Machine-learning estimates for known or invented materials

When non-crystalline Al-Si-O-N (cation ratio Al:Si = 66:34, N/(N+O) = 0.07) is calculated with ML-r2SCAN+rVV10 (remark: a learned potential made the glass), the energy of formation from the elements is -2.9 eV atom⁻¹.
We ran ML-HSE06 with spin–orbit coupling on the Al0.875Ga0.125As/GaAs0.9375Sb0.0625 heterojunction on a (001) GaAs substrate (remark: this method failed a lab check) and found that its VBM of the first layer relative to the second layer is -0.6 eV.
We ran ML-r2SCAN with HSE06's shift on non-crystalline Si–Te–Se (23 at.% Si, 56 at.% Te and 21 at.% Se) (remark: a learned potential made the glass; this method failed a lab check) and found that its estimated optical band gap (Tauc) is 1.1 eV.
We ran ML-GGA-PBEsol on Ni6Zn2B (Fm-3m) and found that its bulk modulus B0 is 204 GPa.
When the Ga4MnSb8 (0001) surface (R-3m, No. 166) is calculated with ML-RPBE, the RPBE adsorption energy of H is 0.4 eV.
We ran ML-r²SCAN on CaBiO3 (C2/c) and found that its CBM effective mass is 0.8 m_e.
When the Co4Ta (120) surface (I4/m, No. 87) is calculated with ML-r²SCAN, the surface energy γ is 2.7 J/m^2.
We ran ML-HSE on a (321) slab of radium telluride (RaTe) (Pm-3m, No. 221) (from the bulk band edges) and found that its IP is 4.3 eV.
When neodymium heptatantalate (NdTa7O19) (P-6c2, No. 188) (for T = 300 K) is calculated with ML-r²SCAN, the lattice contribution to thermal conductivity in the isotopically pure limit is 2.1 W/(m·K).
When Sb2Sc5Te3 (Pmmm, No. 47) is calculated with ML-GGA-PBEsol, the bulk resistivity at room temperature is 28 μΩ-cm.
We ran ML-HSE06+D3 on Li4SrSb2 (R-3m) and found that its estimated bandgap energy is 1.1 eV.
When non-crystalline hafnium silicon titanium oxide (Hf0.71Si0.25Ti0.04O2) is calculated with ML-r2SCAN+rVV10 (remark: a learned potential made the glass), the modulus of elasticity is 120 GPa.
We ran ML-r²SCAN on the Al2Au10Ca (021) surface (Fmmm, No. 69) and found that its vacuum work function is 4.6 eV.
When I6RbTl2Y (R3, No. 146) is calculated with ML-HSE, the estimated bandgap energy is 3.9 eV.
When the LaScO3/SrSnO3 heterojunction on a (001) BaTiO3 substrate is calculated with an ML model of a dielectric-dependent hybrid with spin–orbit coupling (remark: this method failed a lab check), the CBM of the second layer relative to the first layer is -2.5 eV.
We ran ML-r²SCAN on C4HfNb2Sc (R3m, No. 160) and found that its elastic shear modulus is 191 GPa.
When NO2YZr (P63cm, No. 185) is calculated with ML-r2SCAN+rVV10, the bulk modulus B0 is 185 GPa.
We ran ML-r²SCAN on Cl9Cu2PdRb3 (P-3m1, No. 164) and found that its estimated bandgap energy is 0.0 eV.
We ran ML-r2SCAN+rVV10 on the (010) surface of Ni3RhTe8 (C2/m) and found that its surface energy γ is 0.6 J/m^2.
When Al2Cu3K3Sn4 (Cmcm, No. 63) is calculated with ML-r²SCAN, the heat of formation is -0.1 eV atom⁻¹.
We ran ML-r2SCAN+U+rVV10 on CrVW2O8 (Cmmm) and found that its hole mass is 2.2 m_e.
We ran ML-r²SCAN on AuRh2Y3 (Cmmm, No. 65) and found that its heat of formation is -0.9 eV atom⁻¹.
When bilayer Pd2TlSe3 is calculated with ML-r2SCAN+rVV10 (remark: this method failed a lab check), the work of separation is 0.53 J/m^2.
When BiCaMg4Sb3Sr (P21/m, No. 11) is calculated with ML-r2SCAN+rVV10, the κL (avg., isotopically pure, 300 K, r2SCAN-BTE) is 2.4 W/(m·K).
We ran ML-r2SCAN+rVV10 on non-crystalline Ca–P–C–N (7 at.% Ca, 44 at.% P, 31 at.% C and 18 at.% N, mass density 2.535 g cm⁻³) (remark: a learned potential made the glass) and found that its energy of formation from the elements is -0.1 eV atom⁻¹.
When ZnCd3Te4 (P-43m) is calculated with ML-r2SCAN+rVV10, the CBM effective mass is 0.11 m_e.
When the (-311) surface of Ba3HSi5B7O24 (P1) (from the bulk band edges) is calculated with ML-r²SCAN, the IP is 7.2 eV.
We ran ML-r2SCAN with HSE06 band edges on the point defect Cu_Zn in stannite Cu2GeTe4Zn (growth conditions giving the lowest defect formation energy) (remark: further charges may be stable) and found that its formation energy (EF = Eg/2) is 0.0 eV.
We ran ML-r²SCAN on AlAs5MgNi5 (P2/m, No. 10) and found that its average linear thermal expansion coefficient at 300 K is 14 ppm/°C.
We ran ML-r2SCAN with HSE06 band edges on S on Si's site in Si (P63/mmc) (in the growth that favours it most) (remark: further charges may be stable) and found that its formation energy (EF = Eg/2) is 2.5 eV.
When F6HfPd (R-3, No. 148) is calculated with ML-r2SCAN and HSE06, the ε∞ is 2.3.
When AsFeO9PtRbTlV (C2/m, No. 12) is calculated with ML-r2SCAN+U, the elastic shear modulus is 23 GPa.